Estimates for ideal, clean interfaces

ML-estimated r2SCAN+rVV10 predicts that Zn(0001) on Bi2O3(−101) (bismite structure) (remark: this method failed a lab check: a work of adhesion's change between two substrates) has a work of separation of 0.66 J/m².
ML-estimated r2SCAN+rVV10 predicts that NbAu₂ (112̄0)/Ba₂MgWO₆ (110) (remark: this method failed a lab check: work of separation) has a work of separation of 2.21 J/m².